Estimates from a network trained on simulations (not simulated directly):

We ran ML-r2SCAN+rVV10 on rhombohedral Sc2CuLiSe4 (R3, no. 146) and found that its m_h is 0.73 m₀.
We ran ML-r2SCAN meta-GGA on Co0.69P0.22Mo0.09 metallic glass (remark: a learned potential made the glass) and found that its formation energy per atom (E_form) is -0.11 eV atom⁻¹.
When the (010) facet of orthorhombic Si3O (Pmma, no. 51) is calculated with ML-r2SCAN meta-GGA, the surface formation energy is 0.93 J/m^2.
When Sn(100) on Nb2C(01−12) (anti-CdI2 structure) is calculated with ML-r2SCAN+rVV10 (remark: this method failed a lab check), the work of separation W_sep is 2.75 J/m^2.
We ran ML-r2SCAN+rVV10 on the (116) facet of tetragonal Be2GeSe2Te (I-4m2, no. 119) and found that its IP is 5.22 eV.
We ran ML-r2SCAN meta-GGA on the (21-1) facet of monoclinic GaSrLiSb2 (P2/m, no. 10) and found that its surface formation energy is 0.45 J/m^2.
When BaCdTc2As4 (I-4) is calculated with ML-r2SCANh, the high-frequency dielectric constant is 16.9.
When Zr18AlFe3Ag2Pt3 (Amm2) is calculated with ML-r2SCAN meta-GGA, the B_0 is 116 GPa.